| Compound | Symmetry | Case | Theory | ΔEf [eV] |
|---|---|---|---|---|
| La4Si4Ni2H3Pd3 | P-6m2, hexagonal | neutral V_H, hydrogen-rich environment | ML-r²SCAN | 1.0 |